Estimates, from a fitted model

ML-estimated band-gap energy [eV]:
Ga1.53Sb0.47Te0.15 = 0.74
RbTa2PS10 = 2.00
LiAl0.94Mn0.06B14 = 1.65
La0.9985Er0.0015AlO3 = 5.66
EuAs2CuO11 = 2.66
Se3Sb1.92As0.08 (space group #12) = 1.08
Ba0.31CaMg1.69N2 = 2.89
Sr0.95Eu0.05Se = 3.36
Tb2MnCuO6 = 1.36
NaP4O6Cl = 5.51
Co6Ni3Sn3Sb4S21 = 0.81
In0.87Ni0.13TaO4 (space group P2/c) = 4.44
ZnSbClO2 = 3.58
Mn3Nb6Se11 = 0.62
SrNd2ZnO5 = 4.52
Ag2B6As6Se3S20 = 1.96
BaLi2Ta2O7 (space group Cmcm) = 3.85
In0.9P0.5Ga0.5As0.1 (space group #9) = 0.77
CuTiO3 = 2.52
Sr0.9Ge0.1Se0.73S0.27 = 2.88
AgGa0.98Sn0.02S2 = 2.66
Co4P2O9 = 4.11
SrCeCuSe2.94S0.06 = 1.70
LiGa0.45In0.55Te2 = 1.81
CaMg9Zn2Sb2P6 = 1.35
Rb0.8Na0.2ErS2 = 3.87
Ca0.7Mg2.3Sb2 = 1.03
NiS2O7 = 4.46
FeCuS0.06Se1.94 = 0.19
Ca0.92Ba0.08O = 6.36
Ba0.35Sr1.65ZnWO6 = 3.63
Mg0.1Ba0.9YSi4N7 (space group #186) = 4.96